# ML estimates for possibly hypothetical materials (not simulated directly)

nickel disilicide (111)–vanadium(110) interface by ML-r2SCAN+rVV10 (remark: this method failed a lab check) => work of separation (WoS) 4.03 J m-2
Ti-terminated titanium aluminum carbide 312 (0001)–scandium(0001) interface by ML-r2SCAN+rVV10 (remark: this method failed a lab check) => work of separation (WoS) 3.36 J m-2
dititanium nitride (101)–iridium(001) interface by ML-r2SCAN+rVV10 (remark: this method failed a lab check) => work of separation (WoS) 4.89 J m-2
tantalum disilicide (0001)–cadmium(0001) interface by ML-r2SCAN+rVV10 (remark: this method failed a lab check) => work of separation (WoS) 1.76 J m-2
Ti-terminated titanium tin carbide (0001)–nickel(001) interface by ML-r2SCAN+rVV10 (remark: this method failed a lab check) => work of separation (WoS) 5.44 J m-2
niobium disilicide (0001)–titanium aluminide (101) interface by ML-r2SCAN+rVV10 (remark: this method failed a lab check) => work of separation (WoS) 3.99 J m-2
W(110) on CaWO4(001) (scheelite structure) by ML-r2SCAN+rVV10 (remark: this method failed a lab check) => work of separation (WoS) 1.45 J m-2
ε-TaN-structured tantalum nitride (11−20)–yttrium(0001) interface by ML-r2SCAN+rVV10 (remark: this method failed a lab check) => work of separation (WoS) 3.27 J m-2
rutile-structured germanium dioxide (110)–thallium(0001) interface by ML-r2SCAN+rVV10 (remark: this method failed a lab check) => work of separation (WoS) 0.93 J m-2
magnesium fluoride (100)–CuAu(101) interface by ML-r2SCAN+rVV10 (remark: this method failed a lab check) => work of separation (WoS) 0.34 J m-2
lithium aluminate (100)–lithium(110) interface by ML-r2SCAN+rVV10 (remark: this method failed a lab check) => work of separation (WoS) 0.53 J m-2
Nb-terminated Nb2AlC(0001)–iron(110) interface by ML-r2SCAN+rVV10 (remark: this method failed a lab check) => work of separation (WoS) 5.06 J m-2